ML-r2SCAN predicts that orthorhombic Ti4As (Imma, orthorhombic) has a bulk over shear modulus of 2.2.

ML-r²SCAN+rVV10 predicts that monoclinic NiSeO3 (C2/m, monoclinic) has a bulk over shear modulus of 1.9.

ML-r2SCAN gives orthorhombic Tc3TiB4 (Pmm2, orthorhombic) a bulk over shear modulus of 1.6.

ML-r2SCAN gives orthorhombic Al6Pt6La (Immm, orthorhombic) a bulk over shear modulus of 2.5.

ML-r2SCAN predicts that tetragonal Ag2Mn5Hf (I4/mmm, tetragonal) has a bulk over shear modulus of 1.8.

ML-r2SCAN predicts that monoclinic Pd2Mg3Tb4 (P2/m, monoclinic) has a bulk over shear modulus of 2.4.

ML-r2SCAN gives tetragonal Au2Ir2Sr (I4/mmm, tetragonal) a bulk over shear modulus of 3.1.

ML-r²SCAN+U predicts that monoclinic Cu8Fe2O21V4 (C2, monoclinic) has a bulk over shear modulus of 2.4.

ML-r2SCAN gives tetragonal Ni4NbZr4P4 (I4/m, tetragonal) a bulk over shear modulus of 1.8.

ML-r2SCAN predicts that cubic GaAuNb6 (Pm-3, cubic) has a bulk over shear modulus of 3.0.

ML-r²SCAN+rVV10 gives orthorhombic C6H2CaO4S (Pbcm, orthorhombic) a bulk over shear modulus of 2.8.

ML-r2SCAN gives trigonal Al7ZnBW (P-3m1, trigonal) a bulk over shear modulus of 1.7.